Approximate values from a learned model for materials that may not exist (not calculations)

We ran ML-HSE06+SOC on an AlSb/In0.8125Ga0.1875As0.875Sb0.125 heterostructure, coherently strained to (110)-oriented AlAs0.25Sb0.75 (remark: this method failed a lab check) and found that its conduction band discontinuity ΔEc (positive if higher in the second layer) is -1.17 eV. When VGe9Os2Ru12 [I4/mmm] is calculated with ML-r2SCAN meta-GGA, the bulk elastic modulus is 262 GPa. When the (211) surface of Nb4NiGe [P4/mcc] is calculated with ML-r2SCAN meta-GGA, the surface energy σ is 2.39 J/m^2. When a Pd3Te2(010) [Cmcm] contact on ZnTiO3(10-14) [R-3] is calculated with ML-r2SCAN+rVV10 with HSE06 band edges (remark: this method failed a lab check), the n-type Schottky barrier height is 1.40 eV.